Properties predicted by machine learning for materials that may not exist.

Q: What does ML-r2SCAN with HSE06's shift give for amorphous Ge51S40Te9 (remark: a learned potential made the glass; this method failed a lab check)?
A: The estimated Tauc bandgap E_g is 0.71 eV.

Q: What does ML-r2SCAN with HSE06's shift give for amorphous 50.4Nb2O5-28.6TiO2-12WO3-9SiO2 (mol%) (remark: a learned potential made the glass; this method failed a lab check)?
A: The estimated Tauc bandgap E_g is 4.11 eV.

Q: What does ML-r2SCAN with HSE06's shift give for amorphous 73HfO2-12.4Al2O3-14.6SiO2 (mol%) (remark: a learned potential made the glass; this method failed a lab check)?
A: The estimated Tauc bandgap E_g is 5.69 eV.

Q: What does ML-r2SCAN with HSE06's shift give for amorphous 41.8Al2O3-25.4SnO2-25.4HfO2-7.5La2O3 (mol%) (remark: a learned potential made the glass; this method failed a lab check)?
A: The estimated Tauc bandgap E_g is 4.72 eV.